Calculated results with some random noise added

Task: estimate the approximate HSE06 result for a single Mg atom replacing Hf adjacent to the Sr-on-Hf substitution in monoclinic HfO2 in P21/c (remark: the host may rearrange around Mg_Hf–Sr_Hf(0); the host may rearrange around Mg_Hf–Sr_Hf(-2)).
Answer: location of ε(0/-2) above the valence band edge 0.82 eV